These calculated values have been blurred a little, so none is exact.

With exchange and correlation described by approximate r2SCAN (VASP, relaxed), the electron SBH shift for Sb_Si at the a-Ti0.50(Si,Ge)0.50/Si0.5Ge0.5 interface (wide sample 7, layer 2, site 2, nearest neighbors: 2 Ge, 2 Si) is about -0.05 eV.
The approximate r2SCAN (VASP, relaxed) result for the electron SBH shift of the gallium impurity in a cavity of the amorphous Ti0.50(Si,Ge)0.50 overlayer at its contact with the Si0.5Ge0.5 substrate (site 1, neighbouring 1 Ti, 3 Ge and 1 Si, sample 11) is about -0.12 eV.
For the electron SBH shift of In for Si in plane 2 (site 1, with 4 Si as neighbours) at a contact of amorphous Ti0.33Si0.67 on Si, sample 2, approximate r2SCAN (VASP, relaxed, force limit: 0.01, spin orbit: False) yields about 0.09 eV.
The value we adopt for the approximate HSE06+SOC electron SBH shift of P for Si in the film (site 1, with 1 Co and 4 Si as neighbours) at a contact of amorphous Co0.50Si0.50 on Si, sample 2 is -0.26 eV.
Within approximate r2SCAN (VASP, relaxed), the electron SBH shift for Ga for Ge in the film (site 1, with 5 Ti and 1 Ge as neighbours) at a contact of amorphous Ti0.50(Si,Ge)0.50 on Si0.5Ge0.5, sample 13 comes to about -0.2 eV.
The predicted electron SBH shift for the Se-doped a-Ti0.50Si0.50/Si contact (wide-cell sample 1, dopant on Si site 8 in plane 5, with 4 Si neighbors), using approximate HSE06+SOC, is -0.32 eV.
In the approximate r2SCAN (VASP, relaxed) description of Sb-doped a-Ni0.50Si0.50/Si contact sample 4 (dopant on Si site 1, layer 1, coordination: 1 Ni + 3 Si), the electron SBH shift is -0.2 eV.
We report the approximate r2SCAN (Ansatz, on VASP's structure) electron SBH shift for the Al_Si defect coordinated to 1 Ge and 3 Si at site 1 in plane 5 of Si0.5Ge0.5/a-Ti0.33(Si,Ge)0.67 junction sample 4 as 0.78 eV.
The predicted electron SBH shift for Sn for Si in plane 4 (site 1, with 4 Si as neighbours) at a contact of amorphous Zr0.50Si0.50 on Si, sample 2, using approximate r2SCAN (Ansatz, on VASP's structure, cells: 4, spin orbit: False), is about 0.47 eV.
